Predictions of a model fitted to DFT (not simulated directly)

ML-r²SCAN run on RaMg2Sb2 (P-3m1), (10-16) surface finished: γ_surf = 0.48 J/m2
ML-r²SCAN run on CaCo₂Ge₄Mn₂Sc (No. 12) finished: ΔEf = -0.46 eV per atom
ML-DD-RSH-CAM run on BeCN₂ (No. 122), aluminum-on-beryllium substitution (remark: further charges may be stable) finished: E(+/0) - E_VBM = 4.90 eV
an ML model of a learned potential run on non-crystalline Al₂₁.₉Si₁₇.₂O₄₈.₁N₁₂.₈ finished: specific mass = 2.75 g/cm3